Task: estimate the ML-r2SCAN result for a dilute Cu solute in Zn in Fm-3m.
Answer: heat of solution from its element 0.06 eV